Surrogate-model predictions for materials that may not exist (not simulated directly)

Q: What does ML-DFT-r2SCAN give for La3ScO6 (P2/m) (at 300 K)?
A: The frequency at 90% cumulative lattice thermal conductivity is 194 1/cm.

Q: What does ML-r²SCAN+rVV10 give for Tl₂Te₅O₁₃ (P1̄) (for T = 300 K)?
A: The frequency at 90% cumulative lattice thermal conductivity is 192 1/cm.

Q: What does ML-DFT-r2SCAN give for Na₂CdV₄O₁₂ (P1) (for T = 300 K)?
A: The frequency at 90% cumulative lattice thermal conductivity is 431 1/cm.

Task: estimate the ML-DFT-r2SCAN result for Sc2GeO5 (P21/c) (at 300 K).
Answer: frequency at 90% cumulative lattice thermal conductivity 203 1/cm